Surrogate-model predictions

Within ML-HSE06, the Ca_Si-Mg_C complex in 3C-SiC (remark: shallow levels aren't counted) is found to have a ε(+2/+1) referenced to the valence band edge of 0.56 eV.